W5Zr3 (P4/mmm, tetragonal); ML-DFT (r2SCAN); bulk modulus B 198 GPa